{"formula": "junction between Al0.6875Ga0.3125As0.75P0.25 and AlAsP (6.25% P) on a (001) InP substrate", "xc": "ML-HSE06+SOC", "remark": "this method failed a lab check", "conduction band discontinuity ΔE_c (positive if higher in AlAs0.9375P0.0625) [eV]": 0.00}
{"formula": "a-SiO2-B2O3-P2O5 (molar ratio 91.9:5.9:2.2)", "xc": "ML-r²SCAN with HSE06's shift", "remark": "a learned potential made the glass; this method failed a lab check", "estimated Tauc band gap [eV]": 8.16}
{"formula": "KFeZrSe3", "sg": "P21/m", "xc": "ML-r²SCAN+rVV10", "remark": "without LO-TO splitting", "top zone-centre optical mode [cm-1]": 279}
{"formula": "Ra5Hf4S13", "sg": "I4/mmm", "case": "(102) surface", "xc": "ML-r²SCAN+rVV10", "specific surface energy [J/m²]": 0.78}
{"formula": "Ce2H4S", "sg": "R-3m, #166", "xc": "ML-r²SCAN and r²SCAN+rVV10", "static relative permittivity": 16.7}
{"formula": "SrLa2YTe4", "sg": "P2/m, #10", "xc": "ML-r²SCAN+rVV10", "ΔH_f [eV atom⁻¹]": -1.80}
{"formula": "proustite Ag3AsS3(11-20)/rhombohedral GeSb2Te4(0001) heterostructure", "xc": "ML-r²SCAN+rVV10 with HSE06 band edges", "valence band discontinuity ΔE_v (positive if higher in Ag3AsS3) [eV]": -0.14}
{"formula": "indium antimonate (InSbO4)", "sg": "P2_1/c, #14", "case": "arsenic substituting for antimony, in the growth that favours it most", "xc": "ML-r²SCAN with HSE06 band edges", "remark": "further charges may be stable", "energy of defect formation with the Fermi level at the gap centre [eV]": 1.07}
{"formula": "MgZrN2", "sg": "P3m1", "case": "Li on Mg's site", "xc": "ML-HSE06", "remark": "further charges may be stable", "E(0/−) - E_VBM [eV]": 0.14}
{"formula": "CeTh3Mn3ReO16", "sg": "R-3m, #166", "xc": "ML-r²SCAN, quasi-harmonic to first order", "r2SCAN-calculated average linear thermal expansivity at T = 300 K [×10⁻⁶ K⁻¹]": 8.1}
{"formula": "crystalline Zr3HfN4/HfSiO4 stack, with 4.5 O/nm² at the interface", "xc": "ML-r2SCAN", "remark": "a learned potential made the glass; this method failed a lab check", "effective work function [eV]": 4.35}
{"formula": "LuRhO3 perovskite", "case": "(121) slab", "xc": "ML-r²SCAN+rVV10", "ionization potential [eV]": 5.29}
{"formula": "Ga2Se5", "sg": "Pnnm, #58", "case": "(101) slab, from the bulk band edges", "xc": "ML-HSE06", "ionization potential [eV]": 5.88}
{"formula": "CdHCl3", "sg": "P2_1, #4", "xc": "ML-r²SCAN and r²SCAN+rVV10", "static relative permittivity": 6.7}
{"formula": "Hf3VTe8", "sg": "R-3m, #166", "xc": "ML-r²SCAN+rVV10", "ω_p [eV]": 1.90}
{"formula": "crystalline Zr3Tl/HfO2 stack", "xc": "ML-r2SCAN", "remark": "a learned potential made the glass", "rigid work of separation [J/m²]": 3.42}
{"formula": "Mn4Al8Fe3Co16Ir", "sg": "R3, #146", "xc": "ML-r2SCAN", "ΔH_f [eV atom⁻¹]": -0.37}
{"formula": "Hf8SiGe7Pb16O48", "sg": "Cmcm, #63", "xc": "ML-r2SCAN", "estimated band gap [eV]": 2.64}
{"formula": "MgCoCrS4", "sg": "Imma", "case": "V on Co's site", "xc": "ML-HSE06", "remark": "further charges may be stable", "E(+/0) - E_VBM [eV]": 0.42}
{"formula": "Be3Pt/Al2O3 stack", "xc": "ML-r2SCAN", "remark": "a learned potential made the glass; this method failed a lab check", "effective work function [eV]": 3.94}
{"formula": "hexagonal TiB2(0001) on rhombohedral Al6Ge5(10-11)", "xc": "ML-r²SCAN+rVV10", "remark": "this method failed a lab check", "work per unit area to separate the interface into two free surfaces [J/m²]": 3.90}
{"formula": "a-Se43As30Al27", "xc": "ML-r2SCAN", "remark": "a learned potential made the glass", "static relative permittivity": 10.7}
{"formula": "Cu3Ge5P6", "sg": "I-43m, #217", "case": "(110) slab", "xc": "ML-r2SCAN", "E_ad of Cl using r²SCAN [eV]": -1.12}
{"formula": "Ca2YNpO6", "sg": "C2/m, #12", "xc": "ML-HSE06", "estimated band gap [eV]": 2.99}
{"formula": "a-Ge36Te29As24Se11", "xc": "ML-r²SCAN+rVV10", "remark": "a learned potential made the glass", "mass density [g/cm^3]": 5.14}
{"formula": "calcium titanate (CaTiO3)", "sg": "Pm-3m, #221", "case": "oxygen vacancy diffusion, ion charge: -2, path: the easiest", "xc": "ML-r²SCAN on a learned potential's paths", "diffusion barrier [eV]": 0.49}
{"formula": "Rb6Al2Sn3P8O32", "sg": "P-3, #147", "xc": "ML-r2SCAN", "effective mass of electrons [mₑ]": 0.69}
{"formula": "LaYCo5Si5Mo2C", "sg": "P2_1/m, #11", "xc": "ML-HSE06", "estimated band gap [eV]": 0.00}
{"formula": "BL InSeI", "xc": "ML-r²SCAN+rVV10", "remark": "this method failed a lab check", "energy per unit area required to separate the layers [J/m²]": 0.205}
{"formula": "WO3", "sg": "P21/c", "case": "V on W's site", "xc": "an ML model of the study of a defect (r²SCAN, against HSE06's band edges)", "remark": "further charges may be stable", "defect formation energy at mid-gap under the most favorable growth conditions [eV]": 1.28}
{"formula": "Mg2Pd3Sn2", "sg": "R3m, #160", "xc": "ML-r2SCAN", "ΔH_f [eV atom⁻¹]": -0.62}
{"formula": "amorphous SiO2/HfO2 stack with an oxide layer whose cations are 75% protactinium and 25% strontium", "xc": "ML-r2SCAN", "remark": "a learned potential made the glass; this method failed a lab check; the HfO2 is largely crystalline", "ΔV_T [V]": -0.366}